Output of a DFT surrogate for possibly hypothetical materials (not calculations).

compound; functional; remark; result
AlxGa1−xAs (x = 0.5)/Ge heterojunction grown on GaAs(110); ML-HSE06 with spin–orbit coupling; this method failed a lab check; conduction band offset ΔEc (positive if lower in Al0.5Ga0.5As) -0.32 eV
ZnS0.0625Se0.8125Te0.125/ZnS1−xSex (x = 0.9375) heterojunction grown on GaAs(110); ML-HSE06 with spin–orbit coupling; this method failed a lab check; conduction band offset ΔEc (positive if lower in ZnS0.0625Se0.8125Te0.125) -0.04 eV
GaSb/ZnxCd1−xS (x = 0.125) heterojunction grown on InP(001); ML-HSE06 with spin–orbit coupling; this method failed a lab check; conduction band offset ΔEc (positive if lower in GaSb) -0.72 eV
In0.8125Ga0.1875As/In0.0625Ga0.9375As0.3125Sb0.6875 on GaSb(001); ML-HSE06 with spin–orbit coupling; this method failed a lab check; conduction band offset ΔEc (positive if lower in In0.8125Ga0.1875As) 0.51 eV
InP/Zn0.5625Cd0.4375S on ZnTe(001); ML-HSE06 with spin–orbit coupling; this method failed a lab check; conduction band offset ΔEc (positive if lower in InP) 0.15 eV
In0.5Ga0.5P/Si0.46875Ge0.53125 on GaAs(001); ML-HSE06 with spin–orbit coupling; this method failed a lab check; conduction band offset ΔEc (positive if lower in In0.5Ga0.5P) -0.36 eV
Ge/Si1−xGex (x = 0.59375) heterojunction grown on Si0.5625Ge0.4375(001); ML-HSE06 with spin–orbit coupling; this method failed a lab check; conduction band offset ΔEc (positive if lower in Ge) -0.16 eV
Cd0.375Mg0.625S0.125Te0.875/MgTe on CdTe(001); ML-HSE06 with spin–orbit coupling; this method failed a lab check; conduction band offset ΔEc (positive if lower in Cd0.375Mg0.625S0.125Te0.875) 0.63 eV